Read every value below as a machine-learned estimate of what the stated method would give, not as a calculation or measurement. Some random noise has been added.

For the first-neighbour pair formed by a single Sn atom replacing Hf and the V_Hf defect in HfSiO4, the binding energy (cost of moving the two defects far apart, all species neutral) at the ML-predicted HSE06 level of theory is 0.1 eV.
Note on Cu(111) on baddeleyite-type HfO2(-111) with Cl impurities at 8.0e14 cm⁻² trapped beneath the film (remark: this method failed a lab check: a work of adhesion's change between two substrates): work of separation with ML-predicted r2SCAN+rVV10 is 0.5 J/m2.
Next is one Ag atom in place of a host In atom with the V_Ga defect as its nearest neighbour in In0.5Ga0.5As, with In and Ga in alternate (001) planes (the real alloy is mostly random) (remark: all defects neutral), where ML-predicted HSE06 puts the defect-defect binding energy at 0.4 eV.
At the ML-predicted r2SCAN level, the segregation energy (negative when the best interface site is more stable than a site inside the semiconductor) for Al at an interstitial site at the plane of contact between Rh2Sn and Ge(001) (remark: an idealized interface) is about -3.06 eV.
With the ML-predicted HSE06 functional, the trapping energy (energy released when the neutral cluster binds one more neutral interstitial) for interstitial W held at a cluster of one Mg substituted next to a vacancy in Si (Fd-3m) works out to 2.5 eV.
Within ML-predicted HSE06, the defect binding energy (pair and separate parts all uncharged, positive means bound) for a pair of adjacent defects in monolayer MoTe2 comprising Nb at a site normally held by Te and S occupying one Mo site comes to 2.83 eV.
For a single Fe interstitial at the Si(001) face beneath a layer of Ga (remark: an idealized interface), the bulk-to-interface segregation energy expected from ML-predicted r2SCAN is about -1.45 eV.
At the ML-predicted HSE06 level, the capture energy (drop in energy on adding one neutral interstitial to the neutral cluster) for the defect in germanium made by adding interstitial Mn to a vacancy decorated with two Sb on adjacent substitutional sites is 2.89 eV.
[ML-predicted r2SCAN+rVV10] The work of separation for Na(110) on TaN-ended TaN(0001) (ε-TaN structure) with Mg impurities at 8.6e14 cm⁻² where the two meet (remark: this method has passed no lab check, and failed one on pairs that react) is 1.3 J/m2.
ML-predicted HSE06 predicts the pairing energy (isolated neutral defects minus neutral pair, positive if bound) for the nearest-neighbour configuration of Ag on the Al sublattice and Te substituting for O in Al2O3 (R-3c) to be about 2.99 eV.
For reference, the ML-predicted HSE06 neutral complex binding energy for the Hf_i defect and Al substituting for Sn in adjacent positions in the rutile SnO2 lattice is 5.25 eV.
The value we adopt for the ML-predicted r2SCAN segregation energy (best interface site versus semiconductor bulk, negative values favour pile-up) of the V (bcc)/SiGe(110) heterointerface hosting In occupying one Si site (remark: an idealized interface) is -1.4 eV.
Question: For Ag(111) deposited over C at 1/2 monolayer coverage on B-ended CuAl2-type W2B(001) (remark: not checked against measurements), what is the interfacial work of separation (both surfaces relaxed, impurity retained by the one that binds it more strongly) in ML-predicted r2SCAN? Answer: about 1.3 J/m2.
What does ML-predicted r2SCAN give for the solute segregation energy (energy with the dopant at its preferred interface site less that with it in the semiconductor) of the BaSi6 (relaxed from COD 8103027)/Si(001) heterointerface hosting substitutional Be on the Si site (remark: an idealized interface)? -1.08 eV.
Result for the complex formed when an extra Zr atom between lattice sites joins the Sb2V complex in Ge (Fd-3m), ML-predicted HSE06 level, interstitial binding energy (relative to the existing neutral cluster and a distant neutral interstitial, positive if bound): 2.4 eV.
The ML-predicted r2SCAN number for the segregation energy per atom (most stable interface position minus a position inside the semiconductor) of an interface between amorphous HfTiO4 and Si(001) containing Ni at an interstitial site (remark: an idealized interface; a learned potential made the glass) is about 0.17 eV.
Density functional theory with ML-predicted r2SCAN puts the segregation energy (minimum dopant energy over interface sites minus its energy within the semiconductor) for interstitial Ru where amorphous Ti0.8Si0.2O2 meets SiGe(001) (remark: an idealized interface; a learned potential made the glass) at -0.2 eV.
The ML-predicted HSE06 functional places the binding energy for the 1NN complex of one Cu atom in an interstitial position with one Ge atom in place of a host La atom in LaAlO3 (R-3c) (remark: all defects neutral) at 3.3 eV.
